Estimates, from a fitted model

Columns: ML-estimated total thermal conductivity [W/(m K)]; ML-estimated volume per atom [Å³]; ML-estimated θ_D [K]
Ca2 Hf2 Ni1 O8 Pd1 is 2.10 11.95 427
Ba2 Ce1 is 5.6 52.8 111
Lu4 O12 Zr3 is 2.22 12.67 472
N2 O11 Te3 is 2.47 14.42 247
AgSb0.09Bi0.91Se2 (Pnma) is 0.412 25.2 168
Hf0.651Si0.279S2 is 2.82 21.9 243
Li1 P1 S2 (P21/c) is 2.75 19.09 299
Be3 S13 Zn4 Zr3 is 1.88 19.29 351
ErRhSb is 9.7 20.6 245
EuCu0.35Li1.4P2 is 2.32 19.23 332
Ag3As0.94Sb0.06Se3 is 0.256 23.2 122
Er2Hf2O7 is 1.82 12.87 458
Hf2 O7 Tm2 (Fd-3m) is 1.84 12.78 455
Ba0.91Sr0.09F2 is 3.72 19.39 286
Bi4 O12 Sn3 is 2.50 14.27 347
TiGe is 7.8 16.14 473